# Approximate values from a learned model for real and hypothetical materials (not calculations)

When CuRhS2 [R3m] (300 K) is calculated with ML-DFT (r2SCAN), the lattice thermal conductivity without isotope scattering is 8.8 W/(m K).
When amorphous Y94C6 oxide is calculated with ML-r2SCAN+rVV10 (remark: a learned potential made the glass), the mass density is 5.06 g/cm³.
We ran ML-r2SCAN+rVV10 on Mg2GaSbO6 [R3] and found that its mh* is 4.0 m₀.
We ran ML-r2SCAN+rVV10 on CrTa4Te4 [Pbam] and found that its ωp is 1.40 eV.
We ran ML-r2SCAN, from the Fermi surface on Zr6Sb2P [P-62m] and found that its mean free-carrier plasma frequency ωpl is 2.29 eV.
We ran ML-r2SCAN+rVV10 on amorphous Hf80Ge16Co4 oxynitride with 67% N (remark: a learned potential made the glass) and found that its energy of formation is -2.08 eV atom⁻¹.
We ran ML-DFT (r2SCAN) on the (111) surface of BaGd2Ge4O12 [P4/nbm] and found that its γ_surf is 1.16 J/m².
We ran an ML model of a dielectric-dependent hybrid+SOC on Sr0.5Pb0.5SnO3/BaTiO3 on CaZrO3(001) (remark: this method failed a lab check) and found that its Ec(BaTiO3) - Ec(Sr0.5Pb0.5SnO3) is -0.36 eV.
We ran ML-DFT (r2SCAN) on Sr15ZrCu2Br6O15 [Pm] and found that its me* is 0.64 m₀.
When C24H36N2O6 [P-1] is calculated with ML-r2SCAN+rVV10, the mh* is 11.0 m₀.
We ran ML-DFT (r2SCAN) on the interface between IrV and a-HfO2 (remark: a learned potential made the glass) and found that its work per unit area to separate the interface without relaxation is 3.16 J/m².
We ran ML-DFT (r2SCAN) on Sr13Rh2 [P-1] and found that its shear modulus G is 7.6 GPa.
We ran ML-hybrid DFT (HSE06) on BeAlCrN3 [Pna2_1] and found that its predicted band gap is 1.50 eV.
When sodium metaphosphate [P-1] is calculated with ML-DFT (r2SCAN) (remark: without LO-TO splitting), the top zone-centre optical mode is 1289 cm^-1.
We ran ML-r2SCAN+rVV10 on Rb2MgGeSe4 [C2/c] and found that its shear modulus G is 9.5 GPa.
When C20H16N2O8 [P-1] is calculated with ML-r2SCAN+rVV10, the me* is 6.0 m₀.